{"compound": "monoclinic SrRuSi₂O₇", "space_group": "P2₁/c, monoclinic", "system": "300 K", "method": "ML-r2SCAN", "median free path of the heat carriers [nm]": 45}
{"compound": "cubic LaAl₃As₄", "space_group": "P4̄3m, cubic", "system": "300 K", "method": "ML-r2SCAN", "median free path of the heat carriers [nm]": 24.1}
{"compound": "orthorhombic AcYSe₃", "space_group": "Fmm2, orthorhombic", "system": "300 K", "method": "ML-r2SCAN+rVV10", "median free path of the heat carriers [nm]": 17.7}
{"compound": "tetragonal Bi₂SeS₂", "space_group": "I4₁md, tetragonal", "system": "300 K", "method": "ML-r2SCAN", "median free path of the heat carriers [nm]": 21.0}
{"compound": "Sc3Zn12In3Te17S4", "space_group": "P2/c", "system": "at 300 K", "method": "ML-r2SCAN+rVV10", "median free path of the heat carriers [nm]": 55}
{"compound": "K4CdSiGe2Au2S10", "space_group": "R3m", "system": "at 300 K", "method": "ML-r2SCAN", "median free path of the heat carriers [nm]": 9.7}
{"compound": "monoclinic sodium triniobate (NaNb₃O₈)", "space_group": "C2/c, monoclinic", "system": "300 K", "method": "ML-r2SCAN", "median free path of the heat carriers [nm]": 13.6}
{"compound": "ZrAl2Cu3PoBiS7", "space_group": "P-1", "system": "at 300 K", "method": "ML-r2SCAN", "median free path of the heat carriers [nm]": 16.6}
{"compound": "monoclinic Zn₂SnGe₂O₈", "space_group": "C2/c, monoclinic", "system": "300 K", "method": "ML-r2SCAN", "median free path of the heat carriers [nm]": 76}
{"compound": "orthorhombic SrBiO₂Br", "space_group": "Cmcm, orthorhombic", "system": "300 K", "method": "ML-r2SCAN", "median free path of the heat carriers [nm]": 15.3}
{"compound": "trigonal Ba₈In₅Ta₅O₂₇", "space_group": "P3̄m1, trigonal", "system": "300 K", "method": "ML-r2SCAN", "median free path of the heat carriers [nm]": 24.8}
{"compound": "orthorhombic Sr₃LaO₃Cl₃", "space_group": "Pnma, orthorhombic", "system": "300 K", "method": "ML-r2SCAN", "median free path of the heat carriers [nm]": 9.2}
{"compound": "hexagonal Ca₆Sn₂Ge", "space_group": "P6̄2m, hexagonal", "system": "300 K", "method": "ML-r2SCAN", "median free path of the heat carriers [nm]": 17.8}
{"compound": "monoclinic gallium niobate (GaNbO₄)", "space_group": "C2/m, monoclinic", "system": "300 K", "method": "ML-r2SCAN+U", "median free path of the heat carriers [nm]": 47}
{"compound": "orthorhombic SrBiO₂Cl", "space_group": "Cmcm, orthorhombic", "system": "300 K", "method": "ML-r2SCAN", "median free path of the heat carriers [nm]": 13.7}
{"compound": "trigonal LaInSeO₆", "space_group": "P3̄1c, trigonal", "system": "300 K", "method": "ML-r2SCAN", "median free path of the heat carriers [nm]": 23.8}